amorphous Ge43As8Se49
functional: ML-r²SCAN+rVV10
remark: a learned potential made the glass
formation energy per atom: -0.11 eV/atom